Machine-learning estimates, not calculations

| crystal | functional | remark | work of separation per unit area [J m-2] |
|---|---|---|---|
| P6222 TaGe2(10-11) on P-3m1 ZrTe2(0001) | ML-predicted r2SCAN+rVV10 | - | 0.6 |
| WSi2(001) on a Ba4As2O(001) substrate | ML-predicted r2SCAN+rVV10 | this method failed a lab check: work of separation | 1.2 |
| R-3m CuRhO2(01-12) on I4mm Pb2ZrTiO6(100) [perovskite (110)] | ML-predicted r2SCAN+rVV10 | - | 1.4 |
| SrNbO3(010) on a Ba3MgNb2O9(01-11) substrate | ML-predicted r2SCAN+rVV10 | this method failed a lab check: work of separation | 3 |